Output of a DFT surrogate for real and hypothetical materials (not first-principles results)

formula; theory; remark; result
SrTiO₃/CaHfO₃ heterojunction (substrate: PbZr₀.₂₅Sn₀.₇₅O₃(001)); an ML model of a dielectric-dependent hybrid with spin–orbit coupling; this method failed a lab check; valence band offset Ev(SrTiO₃) − Ev(CaHfO₃) 0.85 eV
β-(In₀.₁₂₅Ga₀.₈₇₅)₂O₃/β-Al₀.₅In₀.₅GaO₃ heterojunction (substrate: β-Al₁.₂₅Ga₀.₇₅O₃(2̄01)); an ML model of a dielectric-dependent hybrid with spin–orbit coupling; this method failed a lab check; valence band offset Ev(β-In₀.₂₅Ga₁.₇₅O₃) − Ev(β-Al₀.₅In₀.₅GaO₃) -0.28 eV
AgNbO3/KNb0.5Sb0.5O3 on K0.5Ag0.5NbO3(001); an ML model of a dielectric-dependent hybrid with spin–orbit coupling; this method failed a lab check; valence band offset Ev(AgNbO₃) − Ev(KNb₀.₅Sb₀.₅O₃) 1.11 eV
Sr0.5Ca0.5SnO3/BaTiO3 on KTa0.5Sb0.5O3(001); an ML model of a dielectric-dependent hybrid with spin–orbit coupling; this method failed a lab check; valence band offset Ev(Sr₀.₅Ca₀.₅SnO₃) − Ev(BaTiO₃) -1.03 eV
La₀.₅Bi₀.₅Al₀.₇₅Sc₀.₂₅O₃/LaAlO₃ heterojunction (substrate: Na₀.₅Ag₀.₅Ta₀.₅Nb₀.₅O₃(001)); an ML model of a dielectric-dependent hybrid with spin–orbit coupling; this method failed a lab check; valence band offset Ev(La₀.₅Bi₀.₅Al₀.₇₅Sc₀.₂₅O₃) − Ev(LaAlO₃) 0.24 eV
β-Al0.75Ga1.25O3/β-Al0.75In0.25GaO3 on β-AlGaO3(010); an ML model of a dielectric-dependent hybrid with spin–orbit coupling; this method failed a lab check; valence band offset Ev(β-Al₀.₇₅Ga₁.₂₅O₃) − Ev(β-Al₀.₇₅In₀.₂₅GaO₃) -0.04 eV
BaHf₀.₇₅Ti₀.₂₅O₃/NaNb₀.₇₅Sb₀.₂₅O₃ heterojunction (substrate: PrScO₃(001)); an ML model of a dielectric-dependent hybrid with spin–orbit coupling; this method failed a lab check; valence band offset Ev(BaHf₀.₇₅Ti₀.₂₅O₃) − Ev(NaNb₀.₇₅Sb₀.₂₅O₃) -0.18 eV
Ca0.5Pb0.5Zr0.5Hf0.5O3/LaScO3 on CaZr0.25Hf0.75O3(001); an ML model of a dielectric-dependent hybrid with spin–orbit coupling; this method failed a lab check; valence band offset Ev(Ca₀.₅Pb₀.₅Zr₀.₅Hf₀.₅O₃) − Ev(LaScO₃) 1.05 eV
LaScO₃/CaHf₀.₇₅Sn₀.₂₅O₃ heterojunction (substrate: KTa₀.₇₅Nb₀.₂₅O₃(001)); an ML model of a dielectric-dependent hybrid with spin–orbit coupling; this method failed a lab check; valence band offset Ev(LaScO₃) − Ev(CaHf₀.₇₅Sn₀.₂₅O₃) 0.61 eV
CaSnO₃/Ba₀.₅Sr₀.₅Hf₀.₂₅Ti₀.₇₅O₃ heterojunction (substrate: LaScO₃(001)); an ML model of a dielectric-dependent hybrid with spin–orbit coupling; this method failed a lab check; valence band offset Ev(CaSnO₃) − Ev(Ba₀.₅Sr₀.₅Hf₀.₂₅Ti₀.₇₅O₃) -0.86 eV
Ba₀.₅Sr₀.₅TiO₃/AgNbO₃ heterojunction (substrate: KTa₀.₂₅Sb₀.₇₅O₃(001)); an ML model of a dielectric-dependent hybrid with spin–orbit coupling; this method failed a lab check; valence band offset Ev(Ba₀.₅Sr₀.₅TiO₃) − Ev(AgNbO₃) -0.52 eV
SrTiO₃/AgNbO₃ heterojunction (substrate: LaAlO₃(001)); an ML model of a dielectric-dependent hybrid with spin–orbit coupling; this method failed a lab check; valence band offset Ev(SrTiO₃) − Ev(AgNbO₃) -0.89 eV